V on W's site in Sr2MgWO6 (space group I4/m) was studied in ML-r2SCAN with HSE06 band edges (remark: further charges may be stable), where its (0/1-) thermodynamic transition level above the valence band edge equals 1.20 eV.
Within ML-r2SCAN+rVV10 with HSE06 band edges, Ag substituting for Hg (Ag_Hg) in tetragonal MgHg2CdTe4 (space group I-42m, #121) (remark: further charges may be stable) is found to have a (0/1-) thermodynamic transition level above the valence band edge of 0.06 eV.
Within ML-hybrid DFT (HSE06), Al substituting for Ge (Al_Ge) in monoclinic Ba2GeTe2Se2 (space group P21/m, #11) (remark: further charges may be stable) is found to have a (0/1-) thermodynamic transition level above the valence band edge of 0.20 eV.
C substituting for O (C_O) in rhombohedral Ra6SnNb4O18 (space group R-3m, #166) was studied in ML-DD-RSH-CAM (remark: further charges may be stable), where its (0/1-) thermodynamic transition level above the valence band edge equals 3.73 eV.